Machine-learning estimates, not calculations

beta-Ga2O3 (C2/m), Al on Ga's site next to As on O's site; ML-HSE06 (remark: shallow levels aren't counted); (+5/+3) transition level above the valence band: 1.07 eV
m-hafnia, B dopant on a Hf site neighboring a Mg dopant on a Hf site; ML-predicted HSE06 (remark: shallow levels aren't counted); (-3/-4) transition level above the valence band: 5.64 eV
4H-silicon carbide (P6_3mc), Mg dopant on a Si site neighboring a Sn dopant on a C site; ML-predicted HSE06 (remark: shallow levels aren't counted); (-1/-2) double acceptor level above the valence band: 2.33 eV
α-Al2O3 (R-3c), Zr on Al's site next to interstitial Be; ML-HSE06 (remark: shallow levels aren't counted); acceptor ionization energy (0/-1): 7.27 eV